Learned estimates of DFT results.

[an ML model of a dielectric-dependent hybrid + SOC] BiScO3/La0.5Y0.5LuO3 on Sr0.5Ca0.5TiO3(001) (remark: this method failed a lab check): CBM of La0.5Y0.5LuO3 relative to BiScO3 = 2.62 eV
[an ML model of a dielectric-dependent hybrid + SOC] junction between Ca0.5Pb0.5TiO3 and K0.5Ag0.5TaO3 on SrHf0.75Sn0.25O3(001) (remark: this method failed a lab check): CBM of K0.5Ag0.5TaO3 relative to Ca0.5Pb0.5TiO3 = 0.26 eV
[an ML model of a dielectric-dependent hybrid + SOC] junction between Ba0.5Sr0.5Hf0.5Sn0.5O3 and KNbO3 on SrTiO3(001) (remark: this method failed a lab check): CBM of KNbO3 relative to Ba0.5Sr0.5Hf0.5Sn0.5O3 = -3.52 eV
[an ML model of a dielectric-dependent hybrid + SOC] junction between CaZr0.75Sn0.25O3 and AgNbO3 on KTa0.75Nb0.25O3(001) (remark: this method failed a lab check): CBM of AgNbO3 relative to CaZr0.75Sn0.25O3 = -2.89 eV
[an ML model of a dielectric-dependent hybrid + SOC] junction between PbHfO3 and Ba0.5Sr0.5ZrO3 on SrHf0.75Ti0.25O3(001) (remark: this method failed a lab check): CBM of Ba0.5Sr0.5ZrO3 relative to PbHfO3 = 0.99 eV
[an ML model of a dielectric-dependent hybrid + SOC] β-Ga2O3/β-Al1.25Ga0.75O3 on β-Al1.25Ga0.75O3(−201) (remark: this method failed a lab check): CBM of β-Al1.25Ga0.75O3 relative to β-Ga2O3 = 1.13 eV
[an ML model of a dielectric-dependent hybrid + SOC] junction between NaSbO3 and K0.5Na0.5Ta0.25Nb0.75O3 on AgTaO3(001) (remark: this method failed a lab check): CBM of K0.5Na0.5Ta0.25Nb0.75O3 relative to NaSbO3 = 0.67 eV
[an ML model of a dielectric-dependent hybrid + SOC] β-Al0.25Ga1.75O3/β-Al1.25In0.25Ga0.5O3 on β-Al0.75Y1.25O3(−201) (remark: this method failed a lab check): CBM of β-Al1.25In0.25Ga0.5O3 relative to β-Al0.25Ga1.75O3 = 0.59 eV
[an ML model of a dielectric-dependent hybrid + SOC] SrTiO3/AgTa0.5Nb0.5O3 on SrTiO3(001) (remark: this method failed a lab check): CBM of AgTa0.5Nb0.5O3 relative to SrTiO3 = -0.34 eV
[an ML model of a dielectric-dependent hybrid + SOC] β-Al0.75Ga1.25O3/β-Al1.25Ga0.75O3 on β-Ga2O3(−201) (remark: this method failed a lab check): CBM of β-Al1.25Ga0.75O3 relative to β-Al0.75Ga1.25O3 = 0.45 eV
[an ML model of a dielectric-dependent hybrid + SOC] junction between Ba0.5Ca0.5Hf0.25Sn0.75O3 and Ba0.5Sr0.5Zr0.25Ti0.75O3 on LaInO3(001) (remark: this method failed a lab check): CBM of Ba0.5Sr0.5Zr0.25Ti0.75O3 relative to Ba0.5Ca0.5Hf0.25Sn0.75O3 = -0.69 eV
[an ML model of a dielectric-dependent hybrid + SOC] BiScO3/CaSnO3 on CaZrO3(001) (remark: this method failed a lab check): CBM of CaSnO3 relative to BiScO3 = -0.28 eV
[an ML model of a dielectric-dependent hybrid + SOC] junction between PbTi0.25Ge0.75O3 and KNbO3 on SrTiO3(001) (remark: this method failed a lab check): CBM of KNbO3 relative to PbTi0.25Ge0.75O3 = -0.60 eV
[an ML model of a dielectric-dependent hybrid + SOC] YInO3/Ba0.5Pb0.5SnO3 on K0.5Na0.5NbO3(001) (remark: this method failed a lab check): CBM of Ba0.5Pb0.5SnO3 relative to YInO3 = -1.78 eV
[an ML model of a dielectric-dependent hybrid + SOC] La0.5Bi0.5AlO3/NaSbO3 on LaGaO3(001) (remark: this method failed a lab check): CBM of NaSbO3 relative to La0.5Bi0.5AlO3 = -1.77 eV
[an ML model of a dielectric-dependent hybrid + SOC] junction between Ba0.5Pb0.5TiO3 and KTaO3 on KSbO3(001) (remark: this method failed a lab check): CBM of KTaO3 relative to Ba0.5Pb0.5TiO3 = 0.20 eV
[an ML model of a dielectric-dependent hybrid + SOC] junction between NaTaO3 and PbSnO3 on Ba0.5Sr0.5HfO3(001) (remark: this method failed a lab check): CBM of PbSnO3 relative to NaTaO3 = -0.33 eV
[an ML model of a dielectric-dependent hybrid + SOC] junction between Ba0.5Ca0.5SnO3 and SrSnO3 on AgNbO3(001) (remark: this method failed a lab check): CBM of SrSnO3 relative to Ba0.5Ca0.5SnO3 = 0.27 eV
[an ML model of a dielectric-dependent hybrid + SOC] junction between β-Al0.75In0.5Ga0.75O3 and β-Al1.25Ga0.75O3 on β-Ga2O3(−201) (remark: this method failed a lab check): CBM of β-Al1.25Ga0.75O3 relative to β-Al0.75In0.5Ga0.75O3 = 0.83 eV
[an ML model of a dielectric-dependent hybrid + SOC] junction between β-Al1.5In0.5O3 and β-AlIn0.5Ga0.5O3 on β-Al1.25In0.5Ga0.25O3(001) (remark: this method failed a lab check): CBM of β-AlIn0.5Ga0.5O3 relative to β-Al1.5In0.5O3 = -0.66 eV
[an ML model of a dielectric-dependent hybrid + SOC] junction between KTa0.75Nb0.25O3 and Ba0.5Ca0.5SnO3 on SrTiO3(001) (remark: this method failed a lab check): CBM of Ba0.5Ca0.5SnO3 relative to KTa0.75Nb0.25O3 = 0.53 eV
[an ML model of a dielectric-dependent hybrid + SOC] junction between BiLuO3 and Sr0.5Pb0.5ZrO3 on SrHf0.75Ti0.25O3(001) (remark: this method failed a lab check): CBM of Sr0.5Pb0.5ZrO3 relative to BiLuO3 = 0.55 eV
[an ML model of a dielectric-dependent hybrid + SOC] junction between AgTa0.5Nb0.5O3 and KNbO3 on BaSn0.25Ti0.75O3(001) (remark: this method failed a lab check): CBM of KNbO3 relative to AgTa0.5Nb0.5O3 = -0.32 eV
[an ML model of a dielectric-dependent hybrid + SOC] junction between β-AlGaO3 and β-Al0.5In0.25Ga1.25O3 on β-Al1.25In0.5Ga0.25O3(010) (remark: this method failed a lab check): CBM of β-Al0.5In0.25Ga1.25O3 relative to β-AlGaO3 = -0.84 eV
[an ML model of a dielectric-dependent hybrid + SOC] junction between PbSnO3 and KTa0.75Nb0.25O3 on SrTiO3(001) (remark: this method failed a lab check): CBM of KTa0.75Nb0.25O3 relative to PbSnO3 = -0.36 eV
[an ML model of a dielectric-dependent hybrid + SOC] junction between LaLuO3 and BaSnO3 on Ba0.5Pb0.5SnO3(001) (remark: this method failed a lab check): CBM of BaSnO3 relative to LaLuO3 = -4.04 eV
[an ML model of a dielectric-dependent hybrid + SOC] junction between Ba0.5Pb0.5Hf0.25Sn0.75O3 and Sr0.5Pb0.5Sn0.75Ti0.25O3 on GdScO3(001) (remark: this method failed a lab check): CBM of Sr0.5Pb0.5Sn0.75Ti0.25O3 relative to Ba0.5Pb0.5Hf0.25Sn0.75O3 = 0.19 eV
[an ML model of a dielectric-dependent hybrid + SOC] junction between La0.5Bi0.5InO3 and LaIn0.5Lu0.5O3 on PbHfO3(001) (remark: this method failed a lab check): CBM of LaIn0.5Lu0.5O3 relative to La0.5Bi0.5InO3 = 1.56 eV
[an ML model of a dielectric-dependent hybrid + SOC] AgNbO3/AgSbO3 on BiAlO3(001) (remark: this method failed a lab check): CBM of AgSbO3 relative to AgNbO3 = -1.30 eV
[an ML model of a dielectric-dependent hybrid + SOC] junction between β-AlGaO3 and β-Al0.5In0.25Ga1.25O3 on β-Al0.25Ga1.75O3(010) (remark: this method failed a lab check): CBM of β-Al0.5In0.25Ga1.25O3 relative to β-AlGaO3 = -0.90 eV
[an ML model of a dielectric-dependent hybrid + SOC] junction between Sr0.5Ca0.5Zr0.5Ti0.5O3 and SrSnO3 on PrScO3(001) (remark: this method failed a lab check): CBM of SrSnO3 relative to Sr0.5Ca0.5Zr0.5Ti0.5O3 = -0.72 eV
[an ML model of a dielectric-dependent hybrid + SOC] junction between BaZr0.75Ti0.25O3 and Sr0.5Pb0.5SnO3 on BaHf0.25Ti0.75O3(001) (remark: this method failed a lab check): CBM of Sr0.5Pb0.5SnO3 relative to BaZr0.75Ti0.25O3 = -0.44 eV